{"compound": "Sr8As4OF2", "space_group": "I4/mmm, #139", "method": "ML-r²SCAN+rVV10", "predicted logarithmic volume derivative of the minimum direct bandgap [eV]": 0.62}
{"compound": "La12Cu6O25", "space_group": "C2", "method": "ML-r²SCAN+U", "predicted logarithmic volume derivative of the minimum direct bandgap [eV]": 0.59}
{"compound": "BaZn(LaO3)F", "space_group": "P-6, #174", "method": "ML-r²SCAN", "predicted logarithmic volume derivative of the minimum direct bandgap [eV]": -2.33}
{"compound": "BaAgP", "space_group": "P2_13, #198", "method": "ML-r²SCAN+rVV10", "predicted logarithmic volume derivative of the minimum direct bandgap [eV]": -0.24}
{"compound": "SrTm2Se4", "space_group": "Pnma, #62", "method": "ML-r²SCAN", "remark": "4f levels left out", "predicted logarithmic volume derivative of the minimum direct bandgap [eV]": 3.12}
{"compound": "TlTeF", "space_group": "P3m1", "method": "ML-r²SCAN+rVV10", "predicted logarithmic volume derivative of the minimum direct bandgap [eV]": 2.13}
{"compound": "As6H6S6", "space_group": "P1, #1", "method": "ML-r²SCAN+rVV10", "predicted logarithmic volume derivative of the minimum direct bandgap [eV]": 1.94}
{"compound": "Cu6TiO8", "space_group": "I422, #97", "method": "ML-r²SCAN", "predicted logarithmic volume derivative of the minimum direct bandgap [eV]": -0.22}
{"compound": "POBr3 (phosphorus oxybromide)", "space_group": "Pnma, #62", "method": "ML-r²SCAN+rVV10", "predicted logarithmic volume derivative of the minimum direct bandgap [eV]": 0.23}
{"compound": "Ca4OF6", "space_group": "P4_2/nmc, #137", "method": "ML-r²SCAN", "predicted logarithmic volume derivative of the minimum direct bandgap [eV]": -5.13}
{"compound": "Ca2SeMoO6", "space_group": "P-1, #2", "method": "ML-r²SCAN+U", "predicted logarithmic volume derivative of the minimum direct bandgap [eV]": 0.93}
{"compound": "ZrTiMn2V2O12", "space_group": "P-1, #2", "method": "ML-r²SCAN", "predicted logarithmic volume derivative of the minimum direct bandgap [eV]": 2.66}
{"compound": "Ba4Sb6O19", "space_group": "I23", "method": "ML-r²SCAN", "predicted logarithmic volume derivative of the minimum direct bandgap [eV]": -5.22}
{"compound": "LiBaBeO(BO3)", "space_group": "P31c, #159", "method": "ML-r²SCAN", "predicted logarithmic volume derivative of the minimum direct bandgap [eV]": -3.66}
{"compound": "RbNa2GaO3", "space_group": "Pmmn, #59", "method": "ML-r²SCAN", "predicted logarithmic volume derivative of the minimum direct bandgap [eV]": -4.82}